tetragonal ZrHg2Cd in P-4m2 was studied in ML-r²SCAN, where its plasma frequency equals 4.1 eV.
tetragonal Ca4ZnSi in P4/m was studied in ML-r²SCAN, where its plasma frequency equals 2.3 eV.
Within ML-r²SCAN, orthorhombic Li2SiPd8Au4 in Pbam is found to have a plasma frequency of 4.2 eV.
Within ML-r²SCAN, Ni5AlAs in I4mm is found to have a plasma frequency of 2.6 eV.
Within ML-r2SCAN+rVV10, monoclinic HfMo9Os3Pd2Se3 in P2_1/m is found to have a plasma frequency of 2.7 eV.
Within ML-r²SCAN, ScTaNb4S18 in Pm is found to have a plasma frequency of 1.7 eV.
monoclinic SrPt2In2 in P2_1/m was studied in ML-r2SCAN+rVV10, where its plasma frequency equals 4.3 eV.
Within ML-r²SCAN, orthorhombic CaNiGa2 in Cmmm is found to have a plasma frequency of 5.1 eV.